ML-r2SCAN+U predicts that orthorhombic Na3CeI6 (Amm2, orthorhombic) has a distance to the next valence band of its spin of 0.557 eV.
ML-r2SCAN meta-GGA predicts that monoclinic K4Ru2F7P4O18 (P2_1/c, monoclinic) has a distance to the next valence band of its spin of 0.007 eV.
ML-r2SCAN meta-GGA gives monoclinic CsK2As3Ru3O15 (C2/c, monoclinic) a distance to the next valence band of its spin of 0.011 eV.
ML-r2SCAN+rVV10 predicts that triclinic Rb3YU2Ga3S10 (P-1, triclinic) has a distance to the next valence band of its spin of 0.100 eV.
ML-r2SCAN+U gives orthorhombic Ba4Ni3Hg2Pb6F30 (P2_12_12_1, orthorhombic) a distance to the next valence band of its spin of 0.002 eV.
ML-r2SCAN+U+rVV10 predicts that monoclinic Na2MnCl5 (Pc, monoclinic) has a distance to the next valence band of its spin of 0.009 eV.
ML-r2SCAN+U predicts that monoclinic Al2NiSnO6 (C2, monoclinic) has a distance to the next valence band of its spin of 0.080 eV.
ML-r2SCAN+U predicts that cubic MgMnFe4O8 (F-43m, cubic) has a distance to the next valence band of its spin of 0.010 eV.
ML-r2SCAN+U predicts that monoclinic Na2Ni3F8 (C2/m, monoclinic) has a distance to the next valence band of its spin of 0.017 eV.
ML-r2SCAN+rVV10 predicts that monoclinic Np2Tl2InAtBr8 (C2/m, monoclinic) has a distance to the next valence band of its spin of 0.071 eV.
ML-r2SCAN+U predicts that orthorhombic Mg3NiO4 (Cmcm, orthorhombic) has a distance to the next valence band of its spin of 0.013 eV.
ML-r2SCAN meta-GGA gives tetragonal K4MoO5 (I4, tetragonal) a distance to the next valence band of its spin of 0.013 eV.
ML-r2SCAN+U predicts that monoclinic MnB2O4 (C2/c, monoclinic) has a distance to the next valence band of its spin of 0.057 eV.
ML-r2SCAN+U gives monoclinic CaLaCoTaO6 (Cm, monoclinic) a distance to the next valence band of its spin of 0.023 eV.
ML-r2SCAN meta-GGA predicts that trigonal CaCuMgF6 (P-31c, trigonal) has a distance to the next valence band of its spin of 0.000 eV.
ML-r2SCAN+rVV10 predicts that monoclinic Na2CeTe3 (C2/m, monoclinic) has a distance to the next valence band of its spin of 0.001 eV.